Machine-learning estimates for known or invented materials (not first-principles results):

We ran ML-r2SCAN+rVV10 on Cmcm Y3Ge4(001) on P3221 GeO2(10-10) (remark: this method failed a lab check) and found that its work of separation (WoS) is 2.7 J m⁻².

We ran ML-r2SCAN+rVV10 on Ag3Cd28VSe32 (P-43m) and found that its ΔE$_{f}$ is -0.6 eV/atom.

We ran ML-PBEsol on InZn$_{2}$Rh (P4/nmm) and found that its ΔE$_{f}$ is -0.2 eV/atom.

When ZnGaGe$_{4}$C$_{2}$N$_{5}$ (P2$_{1}$/c) is calculated with ML-r2SCAN (remark: without LO-TO splitting), the ω$_{max}$(Γ) is 1522 cm^-1.

When Co2SbTe3 (Pmn21) is calculated with ML-r2SCAN, the ΔE$_{f}$ is -0.1 eV/atom.

We ran ML-r2SCAN on a NaCsCe$_{2}$O$_{5}$(102) slab (I4/mcm) and found that its valence band maximum below the vacuum level is 4.2 eV.

When the (232) surface of C12H21NO4 (P1) is calculated with ML-r2SCAN+rVV10, the valence band maximum below the vacuum level is 5.5 eV.

We ran ML-RPBE on a PdAu$_{5}$In$_{2}$(201) slab (Pbam) and found that its RPBE ΔE$_{ads}$(*N) is 2.2 eV.

We ran ML-r2SCAN on LaZrAl$_{3}$Si$_{2}$Ru$_{3}$ (P3m1) and found that its resistivity ρ at 300 K is 35 μΩ·cm.

When a-Si$_{0.76}$Zr$_{0.24}$O$_{1.31}$N$_{0.46}$ is calculated with ML-r2SCAN+rVV10 (remark: a learned potential made the glass), the modulus of elasticity is 107 GPa.

We ran ML-r2SCAN on a-Y$_{0.51}$Si$_{0.42}$Al$_{0.07}$O$_{1.022}$N$_{0.459}$ (remark: a learned potential made the glass) and found that its energy of formation (E$_{form}$) is -2.8 eV/atom.

When Pt3Zn2S2 (I213) is calculated with ML-r2SCAN, the bulk modulus is 120 GPa.